Task: estimate the ML-r2SCAN meta-GGA result for Sr4Hf3Sc3MnCu2 (C2/m) (remark: probably metallic, and in good metals electrons carry most of the heat).
Answer: glass limit of κ_lat 0.429 W/(m·K)

Task: estimate the ML-r²SCAN+U result for CaTi2O4 (Cmcm).
Answer: electron density-of-states effective mass 3.0 m_0

Task: estimate the ML-r2SCAN meta-GGA result for Y3NiAlO7 (Imm2).
Answer: energy separation to the next valence band of the same spin 0.231 eV

Task: estimate the ML-r2SCAN meta-GGA result for Mn2Zn3Cr6RuC3 (P4/mmm).
Answer: largest sphere-integrated spin magnetisation 2.87 μB